Ge–Se–S glass (24 at.% Ge, 43 at.% Se and 33 at.% S) by ML-r2SCAN+rVV10 (remark: a learned potential made the glass) -> ΔE$_f$ -0.16 eV/atom
amorphous Bi59Sc22Ta19 oxide by ML-r2SCAN+rVV10 (remark: a learned potential made the glass) -> ΔE$_f$ -2.26 eV/atom
tantalum hafnium tungsten aluminum oxide glass (Hf/(Ta+Hf+W+Al) = 0.2, W/(Ta+Hf+W+Al) = 0.15, Al/(Ta+Hf+W+Al) = 0.12) by ML-r2SCAN+rVV10 (remark: a learned potential made the glass) -> ΔE$_f$ -3.02 eV/atom
boron aluminum bismuth zirconium oxide glass (Al/(B+Al+Bi+Zr) = 0.3, Bi/(B+Al+Bi+Zr) = 0.07, Zr/(B+Al+Bi+Zr) = 0.07) by ML-r2SCAN+rVV10 (remark: a learned potential made the glass) -> ΔE$_f$ -2.72 eV/atom
As–Se–S glass (27 at.% As, 61 at.% Se and 12 at.% S) by ML-r2SCAN+rVV10 (remark: a learned potential made the glass) -> ΔE$_f$ 0.01 eV/atom
B–C–N glass (53 at.% B, 27 at.% C and 20 at.% N, ρ = 2.530 g/cm³) by ML-r2SCAN+rVV10 (remark: a learned potential made the glass) -> ΔE$_f$ -0.13 eV/atom
non-crystalline Zr–Ni–W–Ti (56 at.% Zr, 29 at.% Ni, 12 at.% W and 3 at.% Ti) by ML-r²SCAN (remark: a learned potential made the glass) -> ΔE$_f$ -0.07 eV/atom
zinc gallium oxide glass (Ga/(Zn+Ga) = 0.32) by ML-r2SCAN+rVV10 (remark: a learned potential made the glass) -> ΔE$_f$ -1.71 eV/atom
silicon phosphorus zirconium oxide glass (P/(Si+P+Zr) = 0.19, Zr/(Si+P+Zr) = 0.04) by ML-r2SCAN+rVV10 (remark: a learned potential made the glass) -> ΔE$_f$ -2.85 eV/atom
non-crystalline Ca–Y (58 at.% Ca and 42 at.% Y) by ML-r²SCAN (remark: a learned potential made the glass) -> ΔE$_f$ 0.10 eV/atom
La–Zn–Te glass (12 at.% La, 10 at.% Zn and 78 at.% Te) by ML-r2SCAN+rVV10 (remark: a learned potential made the glass) -> ΔE$_f$ -0.31 eV/atom
non-crystalline Al–C (64 at.% Al and 36 at.% C, ρ = 2.199 g/cm³) by ML-r2SCAN+rVV10 (remark: a learned potential made the glass) -> ΔE$_f$ 0.18 eV/atom
tin indium aluminum oxide glass (In/(Sn+In+Al) = 0.2, Al/(Sn+In+Al) = 0.17) by ML-r2SCAN+rVV10 (remark: a learned potential made the glass) -> ΔE$_f$ -1.97 eV/atom
silicon aluminum germanium oxide glass (Al/(Si+Al+Ge) = 0.4, Ge/(Si+Al+Ge) = 0.11) by ML-r2SCAN+rVV10 (remark: a learned potential made the glass) -> ΔE$_f$ -2.87 eV/atom
amorphous Zn40Sn31Sb29 oxide by ML-r2SCAN+rVV10 (remark: a learned potential made the glass) -> ΔE$_f$ -1.65 eV/atom
amorphous La53Ta29Ti18 oxide by ML-r2SCAN+rVV10 (remark: a learned potential made the glass) -> ΔE$_f$ -3.54 eV/atom
silicon yttrium tungsten tin oxide glass (Y/(Si+Y+W+Sn) = 0.35, W/(Si+Y+W+Sn) = 0.15, Sn/(Si+Y+W+Sn) = 0.14) by ML-r2SCAN+rVV10 (remark: a learned potential made the glass) -> ΔE$_f$ -2.96 eV/atom
Si–Te–Se glass (41 at.% Si, 22 at.% Te and 37 at.% Se) by ML-r2SCAN+rVV10 (remark: a learned potential made the glass) -> ΔE$_f$ -0.19 eV/atom
In-Zn-Sn-O glass (cation ratio In:Zn:Sn = 65:27:8) by ML-r2SCAN+rVV10 (remark: a learned potential made the glass) -> ΔE$_f$ -1.72 eV/atom
silicon titanium oxide glass (Si$_{0.7}$Ti$_{0.3}$O$_2$) by ML-r2SCAN+rVV10 (remark: a learned potential made the glass) -> ΔE$_f$ -3.04 eV/atom
Fe–B–N glass (47 at.% Fe, 25 at.% B and 28 at.% N, ρ = 3.014 g/cm³) by ML-r2SCAN+rVV10 (remark: a learned potential made the glass) -> ΔE$_f$ 0.09 eV/atom
amorphous Ta36Al34Si20Pd10 oxide by ML-r2SCAN+rVV10 (remark: a learned potential made the glass) -> ΔE$_f$ -2.91 eV/atom
amorphous Zn45In26Zr16Sn13 oxide by ML-r2SCAN+rVV10 (remark: a learned potential made the glass) -> ΔE$_f$ -2.05 eV/atom
magnesium boron silicon oxide glass (B/(Mg+B+Si) = 0.44, Si/(Mg+B+Si) = 0.1) by ML-r2SCAN+rVV10 (remark: a learned potential made the glass) -> ΔE$_f$ -2.80 eV/atom
In-Zn-Ga-O glass (cation ratio In:Zn:Ga = 65:23:12) by ML-r2SCAN+rVV10 (remark: a learned potential made the glass) -> ΔE$_f$ -1.76 eV/atom
Zr–Sn–Sb–S glass (37 at.% Zr, 33 at.% Sn, 17 at.% Sb and 13 at.% S) by ML-r2SCAN+rVV10 (remark: a learned potential made the glass) -> ΔE$_f$ -0.48 eV/atom
tantalum aluminum yttrium oxide glass (Al/(Ta+Al+Y) = 0.38, Y/(Ta+Al+Y) = 0.16) by ML-r2SCAN+rVV10 (remark: a learned potential made the glass) -> ΔE$_f$ -3.23 eV/atom
amorphous Hf79Al21 oxynitride with 50% N by ML-r2SCAN+rVV10 (remark: a learned potential made the glass) -> ΔE$_f$ -2.60 eV/atom
amorphous W47Ta33Zr20 by ML-r²SCAN (remark: a learned potential made the glass) -> ΔE$_f$ 0.28 eV/atom
SiZrON glass (29.6 at.% Si, 11.5 at.% Zr, 11.8 at.% O and 47.1 at.% N) by ML-r2SCAN+rVV10 (remark: a learned potential made the glass) -> ΔE$_f$ -1.58 eV/atom
yttrium gallium tin oxide glass (Ga/(Y+Ga+Sn) = 0.27, Sn/(Y+Ga+Sn) = 0.1) by ML-r2SCAN+rVV10 (remark: a learned potential made the glass) -> ΔE$_f$ -3.14 eV/atom
amorphous C63Al33Zr4 oxide by ML-r2SCAN+rVV10 (remark: a learned potential made the glass) -> ΔE$_f$ -2.59 eV/atom